Surrogate-model predictions

Compound, Symmetry, System, Method, Remark, Result
wurtzite GaN, -, Na substitutional on Ga complexed with an interstitial vanadium atom, ML-predicted HSE06 hybrid DFT, shallow levels aren't counted, (2+/+) level relative to the valence band maximum 0.2 eV
diamond cubic Si, Fd-3m, nearest-neighbor pair of a Ni_Si substitution and Ge replacing a Si atom, ML-predicted HSE06, shallow levels aren't counted, "0/-1 level, VBM-referenced 0.87 eV"